Estimates for ideal, clean interfaces

Q: What does surrogate r2SCAN+rVV10 give for I-42d CdSiAs2(101) on I-42d CuInSe2(101)?
A: The work of separation is 0.54 J/m².

Task: estimate the surrogate r2SCAN+rVV10 result for a Pt(110) (Fm-3m)/Sc2Te3(001) (Fddd) stack (remark: this method failed a lab check: work of separation).
Answer: work of separation 2.09 J/m²

Q: What does surrogate r2SCAN+rVV10 give for a TaNi3(001) (Pmmn)/YGe3(001) (Cmcm) stack?
A: The work of separation is 3.27 J/m².

Task: estimate the surrogate r2SCAN+rVV10 result for Al(001) on CaO(110) (rock salt structure) (remark: this method failed a lab check: a work of adhesion's change between two substrates).
Answer: work of separation 1.82 J/m²

Q: What does surrogate r2SCAN+rVV10 give for a W(110) (Im-3m)/Hf5Ge3(10-10) (P63/mcm) stack?
A: The work of separation is 5.23 J/m².

Task: estimate the surrogate r2SCAN+rVV10 result for P63/mmc TlInS2(0001) on P-6m2 GaSe(0001).
Answer: work of separation 0.21 J/m²

Q: What does surrogate r2SCAN+rVV10 give for a Na2Se(110) (Fm-3m)/Si3Ge(112) (P-4m2) [diamond structure (110)] stack?
A: The work of separation is 0.82 J/m².

Q: What does surrogate r2SCAN+rVV10 give for P4/mmm NbIr(110) on Pnma SrSnO3(010) (remark: this method failed a lab check: work of separation)?
A: The work of separation is 3.58 J/m².